Task: estimate the ML-r2SCAN shifted to the HSE06 gap result for YHfONS in P3m1, No. 156.
Answer: absorption threshold for vertical transitions at α = 10 μm⁻¹ 4.43 eV

Task: estimate the ML-r2SCAN+rVV10 shifted to the HSE06 gap result for CeS2Br2 in C2/m, No. 12.
Answer: absorption threshold for vertical transitions at α = 10 μm⁻¹ 2.03 eV

Q: What does ML-r2SCAN+U shifted to the HSE06 gap give for Fe2CrO6 in Pbcn, No. 60?
A: The absorption threshold for vertical transitions at α = 10 μm⁻¹ is 2.38 eV.

Task: estimate the ML-r2SCAN+rVV10 shifted to the HSE06 gap result for C13H8Bi2O5 in P-1, No. 2.
Answer: absorption threshold for vertical transitions at α = 10 μm⁻¹ 4.10 eV

Q: What does ML-r2SCAN+rVV10 shifted to the HSE06 gap give for MgSnN2 in P3m1, No. 156?
A: The absorption threshold for vertical transitions at α = 10 μm⁻¹ is 3.45 eV.

Q: What does ML-r2SCAN+rVV10 shifted to the HSE06 gap give for Fr3Cd2Cl7 in I4/mmm, No. 139?
A: The absorption threshold for vertical transitions at α = 10 μm⁻¹ is 5.39 eV.

Q: What does ML-r2SCAN shifted to the HSE06 gap give for Ba10Ti3Hg5N12F6 in Amm2, No. 38?
A: The absorption threshold for vertical transitions at α = 10 μm⁻¹ is 3.09 eV.

Q: What does ML-r2SCAN+rVV10 shifted to the HSE06 gap give for Cs8In11I in R-3c, No. 167?
A: The absorption threshold for vertical transitions at α = 10 μm⁻¹ is 1.32 eV.